This document contains no calculations or measurements, only machine-learned estimates of what each named method would give. Some random noise has been added.

For the Au(111)/Ti-terminated Ti₂SC(0001) interface with S at a dose of 6.5e14 cm^-2 (remark: not checked against measurements), the work of separation (relaxed, with the impurity staying on whichever surface gives the lower energy) expected from estimated r2SCAN is 0.3 J/m2.
Next is interstitial Co at the Nb/Si(100) interface (remark: an idealized interface), where estimated r2SCAN puts the dopant segregation energy at -2.76 eV.
Estimated HSE06 binding energy (positive if they attract) (between neutral defects) for a substitutional Cl impurity at the O site paired with a vanadium interstitial in hexagonal La2O3 (P-3m1): about 0.4 eV.
Checked the estimated HSE06 Eb (neutral defects, positive if bound) for interstitial O next to interstitial Ta in cubic Y2O3 (Ia-3) and got 5.6 eV.
When the Sb(0001)/La₂O₃(0001) interface with S at a coverage of 1.86 ML (remark: this method failed a lab check: a work of adhesion's change between two substrates) is treated with estimated r²SCAN+rVV10, the film-substrate work of separation (including relaxation, with the impurity remaining on the surface where it is more stable) is 0.3 J/m2.
Using estimated r2SCAN, we find that the separation energy per unit area (after relaxation, impurity kept on the side that minimizes the energy) for the Sn(100)/ε-TaN-type TaN(11-20) interface after the addition of 10.5 O atoms per square nanometre (remark: not checked against measurements) is 1.1 J/m2.
Turning to the Zr_i defect attached to the dopant-decorated vacancy SeV in diamond cubic Si (Fd-3m) (remark: all defects neutral), the estimated HSE06 interstitial-to-cluster binding energy amounts to about 2.68 eV.
The segregation energy (negative when the best interface site is more stable than a site inside the semiconductor) for an interstitial Zr atom in the interfacial region of a-HfO₁.₂₂N₀.₅₂/SiGe(100) (remark: an idealized interface; a learned potential made the glass), according to estimated r2SCAN, is -3.56 eV.
Turning to NaF(001) coated with Cr(110), with 9.6e14 atoms/cm² of B at the boundary (remark: not checked against measurements), the estimated r2SCAN impurity-modified work of separation amounts to 0.60 J/m2.
Going by estimated HSE06, the complex binding energy (neutral defects, positive means attraction) for interstitial Ti neighboring interstitial H in zinc-blende AlAs (F-43m) should be 2.1 eV.
The estimated HSE06 result for the E_bind (neutral pair from neutral constituents, energy released on pairing) of Al on Ge's site next to Ga on Ge's site in diamond-cubic Ge (Fd-3m) is 0.2 eV.
Result for the Hf(0001)/Mo-terminated Mo₃Si(110) stack with H impurities at 5.0e14 cm⁻² between the layers (remark: this method has passed no lab check, and failed one on pairs that react), estimated r²SCAN+rVV10 level, relaxed work of separation (impurity left on the energetically preferred surface): 4.08 J/m2.
For reference, the estimated r2SCAN segregation energy (negative when the best interface site is more stable than a site inside the semiconductor) for the O interstitial in the interfacial region of Pt₂Si/Si(111) (remark: an idealized interface) is about 0.0 eV.
For the interfacial work of separation for Au(111)/BaO-terminated BaZrO₃(001) with a sheet density of 5.1e14 Al atoms per cm² between film and substrate (remark: this method failed a lab check: a work of adhesion's change between two substrates), the estimated r²SCAN+rVV10 value is 2.0 J/m2.
